Calculated results with some random noise added

Crystal & System & Functional & Result \\
\hline
bulk 2H-MoS2 & nearest-neighbor pair of P substituting for S and a F_S substitution & approximate HSE06 & binding energy for F_S(0) + P_S(-1) → F_S–P_S(-1) -0.27 eV \\
theta-Al2O3 & F on O's site next to a vacancy of Al & approximate HSE06 & fixed-charge binding energy for F_O(+1) + v_Al(-2) → F_O–v_Al(-1) 2.14 eV \\